1. amorphous Hf95Zr5 oxynitride with 50% N: ML-r2SCAN+rVV10 (remark: a learned potential made the glass) Young's modulus 167 GPa
2. a-TiBaON (34.5 at.% Ti, 4.7 at.% Ba, 34.6 at.% O and 26.1 at.% N): ML-r2SCAN+rVV10 (remark: a learned potential made the glass) Young's modulus 131 GPa
3. amorphous zinc tungsten aluminum oxide (Zn0.46W0.39Al0.15O1.855): ML-r2SCAN+rVV10 (remark: a learned potential made the glass) Young's modulus 57 GPa
4. amorphous Sn70Nb23Co7 oxide: ML-r2SCAN+rVV10 (remark: a learned potential made the glass) Young's modulus 114 GPa
5. a-Pb-Ba-O (cation ratio Pb:Ba = 62:38): ML-r2SCAN+rVV10 (remark: a learned potential made the glass) Young's modulus 30.6 GPa
6. amorphous Bi39Ta37Si24 oxide: ML-r2SCAN+rVV10 (remark: a learned potential made the glass) Young's modulus 66 GPa
7. amorphous zinc gallium tin oxide (Zn0.81Ga0.11Sn0.08O1.135): ML-r2SCAN+rVV10 (remark: a learned potential made the glass) Young's modulus 97 GPa
8. Ta-Ni-Mo amorphous alloy (23 at.% Ni and 12 at.% Mo, balance Ta): ML-r2SCAN meta-GGA (remark: a learned potential made the glass; the modulus is about 15% above a fully relaxed glass's) Young's modulus 146 GPa
9. amorphous titanium tantalum silicon oxide (Ti0.61Ta0.22Si0.17O2.11): ML-r2SCAN+rVV10 (remark: a learned potential made the glass) Young's modulus 98 GPa
10. a-Ni-N-Ti (14 at.% N and 7 at.% Ti, balance Ni): ML-r2SCAN meta-GGA (remark: a learned potential made the glass; the modulus is about 15% above a fully relaxed glass's) Young's modulus 125 GPa
11. amorphous Co44Al37Ta13Fe6: ML-r2SCAN meta-GGA (remark: a learned potential made the glass; the modulus is about 15% above a fully relaxed glass's) Young's modulus 159 GPa
12. amorphous Ge32Te42Se17S9: ML-r2SCAN+rVV10 (remark: a learned potential made the glass) Young's modulus 20.3 GPa
13. a-Sb-Te-Ge-S (31 at.% Te, 26 at.% Ge and 9 at.% S, balance Sb): ML-r2SCAN+rVV10 (remark: a learned potential made the glass) Young's modulus 28.2 GPa
14. amorphous tantalum lanthanum titanium lead oxide (Ta0.42La0.28Ti0.22Pb0.08O1.99): ML-r2SCAN+rVV10 (remark: a learned potential made the glass) Young's modulus 85 GPa
15. amorphous silicon zinc tin aluminum oxide (Si0.34Zn0.33Sn0.19Al0.14O1.6): ML-r2SCAN+rVV10 (remark: a learned potential made the glass) Young's modulus 93 GPa
16. amorphous titanium germanium aluminum oxide (Ti0.56Ge0.4Al0.04O1.98): ML-r2SCAN+rVV10 (remark: a learned potential made the glass) Young's modulus 86 GPa